Estimated by a model fitted to DFT

[ML-predicted HSE06] rhombohedral LaAlO3 (space group R-3c), Ga on the La site paired with a K interstitial (remark: shallow levels aren't counted): +2/+1 level, VBM-referenced = 0.24 eV
[ML-predicted HSE06] o-HfO2 (space group Pca21), P substituting for Hf next to substitutional Y on the Hf sublattice (remark: shallow levels aren't counted): transition level above valence band (+1/0) = 0.66 eV
[ML-predicted HSE06] zinc-blende GaAs (space group F-43m), Cu_Ga-F_As complex (remark: shallow levels aren't counted): ε(0/-2) referenced to the valence band edge = 1.32 eV
[ML-HSE06] rutile GeO2, C_O-K_Ge complex (remark: shallow levels aren't counted): transition level above valence band (+3/+2) = 1.6 eV
[ML-predicted HSE06] bixbyite In2O3, nearest-neighbor pair of a S_O substitution and Mg in place of one In atom (remark: shallow levels aren't counted): location of ε(+3/+1) above the valence band edge = 1.4 eV
[surrogate HSE06] alpha-Al2O3 (space group R-3c), Cl_i defect as a nearest neighbour of N occupying one O site (remark: shallow levels aren't counted): energy of the +4/+2 transition above the valence band top = 0.62 eV
[ML-predicted HSE06] zircon-type HfSiO4, complex of Ta substituting for Hf and a vacancy left by a missing Hf atom at nearest-neighbour separation (remark: shallow levels aren't counted): transition level for -3/-4 relative to the VBM = 6.11 eV
[surrogate hybrid DFT (HSE06)] rock-salt magnesium oxide, complex of titanium substituting for magnesium and the vanadium interstitial (remark: shallow levels aren't counted): transition level above valence band (+1/0) = 5.52 eV
[ML-predicted HSE06] α-quartz SiO2, nearest-neighbor pair of a Cu interstitial and I substituting for O (remark: shallow levels aren't counted): +3/+2 level relative to the VBM = 0.82 eV
[ML-estimated HSE06] monoclinic ZrO2 (space group P21/c), interstitial Be beside an extra, interstitial Be atom (remark: shallow levels aren't counted): (0/-2) level measured from the valence band maximum = 5.08 eV
[surrogate HSE06] wurtzite AlN, As_N-Te_N complex (remark: shallow levels aren't counted): transition level above valence band (+3/+2) = 0.66 eV
[ML-HSE06] silicon, Pd-on-Si substitution immediately neighbouring the Si monovacancy (remark: shallow levels aren't counted): -1/-2 level relative to the VBM = 0.82 eV
[ML-predicted HSE06] rutile SnO2, Na interstitial beside Ca in place of one Sn atom (remark: shallow levels aren't counted): thermodynamic charge transition level (0/-1) from the valence band = 0.8 eV
[ML-HSE06] ceria (CeO2), nearest-neighbor pair of a V_O vacancy and Mo substituting for Ce (remark: shallow levels aren't counted): location of ε(-1/-2) above the valence band edge = 3.4 eV
[surrogate HSE06] zinc-blende GaP, Hf at a site normally held by Ga immediately neighbouring S on the P sublattice (remark: shallow levels aren't counted): energy of the +2/0 transition above the valence band top = 1.96 eV
[ML-estimated HSE06] HfZrO4 (space group Pc), Y replacing a Zr atom beside a Mn_Zr substitution, an ordered alloy (remark: shallow levels aren't counted): -3/-4 thermodynamic level (from VBM) = 4.79 eV
[estimated HSE06] crystalline InGaZnO4, with Ga and Zn ordered in rows, W_In-Li_i pair (remark: shallow levels aren't counted): transition level above valence band (+3/+2) = 2.3 eV
[ML-HSE06] wurtzite GaN, In on Ga's site next to Na on Ga's site (remark: shallow levels aren't counted): thermodynamic charge transition level (0/-1) from the valence band = 0.62 eV
[ML-estimated HSE06] wurtzite ZnO, single Sn atom replacing Zn and Ga substituting for Zn on neighbouring sites (remark: shallow levels aren't counted): transition level above valence band (+3/+2) = 1.96 eV